Values estimated by a neural network for known or invented materials.

When the F_O + O_F antisite pair in triclinic FO4TeY (P-1) (charge: 0) is calculated with ML-DFT (r2SCAN), the total energy change on exchanging the positions of two nearby atoms is 2.1 eV.

We ran ML-DD-RSH-CAM on the Ca self-interstitial in orthorhombic CaGeSr (Pnma) (remark: further charges may be stable) and found that its trap level E_t − E_v (0/+) is 0.8 eV.

When MgFeW2N4 (P21/m) is calculated with ML-PBEsol + spin-orbit coupling, the bulk resistivity at room temperature is 70 μΩ·cm.

We ran ML-DFT (r2SCAN) on tetragonal ordered CaRuSn0.5Si0.5 (P4mm) and found that its bulk resistivity at room temperature is 49 μΩ·cm.

We ran ML-DFT (r2SCAN) on crystalline TaZrCo2 on an Al2O3 substrate (remark: a learned potential made the glass; this method failed a lab check) and found that its EWF is 3.8 eV.

When YGa3S6 (P21/m) is calculated with ML-r²SCAN+rVV10, the incompressibility is 60 GPa.

When monoclinic Ge2S7(010) (P2_1/c) (from the bulk band edges) is calculated with ML-hybrid DFT (HSE06), the ionization energy is 6.7 eV.

When TlW on a HfO2 substrate is calculated with ML-DFT (r2SCAN) (remark: a learned potential made the glass; this method failed a lab check), the EWF is 4.0 eV.

We ran ML-DD-RSH-CAM on the Nb self-interstitial in orthorhombic InNbO4 (Pnc2) (remark: further charges may be stable) and found that its trap level E_t − E_v (0/+) is 4.6 eV.

We ran ML-r²SCAN+rVV10 on amorphous Zn54Re24Ni14Mg8 oxide (remark: a learned potential made the glass) and found that its Young's modulus is 69 GPa.

When a dilute Ga solute in Pd (Fm-3m) is calculated with ML-DFT (r2SCAN), the solution energy relative to the elemental solute is -2.0 eV.

We ran ML-r²SCAN+U on rhombohedral Br6NpTl (R-3) and found that its predicted energy band gap is 0.7 eV.

When a Br antisite on the O site in tetragonal Bi2BrO4Pr (P4/mmm) (at the defect's most favorable μ limit) is calculated with ML-r²SCAN with HSE06 band edges (remark: further charges may be stable), the defect formation energy at mid-gap is 1.8 eV.

When ZnO/Ga0.875Al0.125N, pseudomorphic on Al0.5Ga0.5N(0001) is calculated with ML-HSE06 + spin-orbit coupling (remark: this method failed a lab check), the conduction band offset of Al0.125Ga0.875N with respect to ZnO is 0.5 eV.

We ran ML-DFT (r2SCAN) on cubic IrNb2Zr (F-43m) and found that its ΔH_f is -0.4 eV atom⁻¹.

When Hg0.3125Zn0.6875Se0.375Te0.625/GaSb on CdS0.5Te0.5(001) is calculated with ML-HSE06 + spin-orbit coupling (remark: this method failed a lab check), the conduction band offset of GaSb with respect to Hg0.3125Zn0.6875Se0.375Te0.625 is 0.3 eV.

We ran ML-DFT (r2SCAN) on tetragonal LaNiOSb (P4/nmm) and found that its predicted energy band gap is 0.0 eV.

When the Zn_S + S_Zn antisite pair in orthorhombic MnSSe4Zn4 (Imm2) (charge: 0) is calculated with ML-r²SCAN+rVV10, the total energy change on exchanging the positions of two nearby atoms is 5.4 eV.

When monoclinic La2O7Si2(110) (C2/m) is calculated with an ML model of the study of adsorption in HSE06+D4 (starting from r²SCAN's structures), the H adsorption energy (HSE06+D4) is 1.6 eV.

When orthorhombic S3SrTe(001) (Pnma) (from the bulk band edges) is calculated with ML-r²SCAN+rVV10, the ionization energy is 5.2 eV.

We ran ML-r²SCAN+U on monoclinic BiGa7Nb8O32 (Cm) (at a temperature of 300 K) and found that its lattice thermal conductivity κ_l in the absence of isotopic disorder is 2.8 W/m-K.

We ran ML-r²SCAN+rVV10 on orthorhombic AuCdRbS2 (Pcca) (at a temperature of 300 K) and found that its lattice thermal conductivity κ_l in the absence of isotopic disorder is 0.7 W/m-K.

When tetragonal Au8Cu4La(001) (I4/mmm) is calculated with ML-DFT (r2SCAN), the surface energy γ is 1.1 J m⁻².

When triclinic H4Mo2O2SeV (P-1) is calculated with ML-r²SCAN+U, the mean linear CTE at room temperature is 10 ×10⁻⁶ K⁻¹.